tetragonal YVO4 in I41/amd by ML-r2SCAN+U shifted to the HSE06 gap → efficiency of an ideal solar cell 0.5 μm thick by direct absorption 0.0 %
monoclinic LaInSi2O7 in C2 by ML-r2SCAN shifted to the HSE06 gap → refractive index at 589 nm 1.78
rhombohedral Li3Y7Ge2S8 in R3m by ML-r²SCAN → permittivity at 633 nm (ε2) 6.1
monoclinic AsSbO4 in C2/c, O self-interstitial (O_i), defect formation energy minimized over growth conditions by ML-r2SCAN with HSE06 band edges (remark: further charges may be stable) → formation energy with Fermi level at valence band top (charge +2) 0.82 eV